{"formula": "Tl₂Sn₂Cu₂GeSiO₈", "sg": "P1̄, #2", "xc": "ML-r²SCAN+U", "Young's modulus [GPa]": 38.3}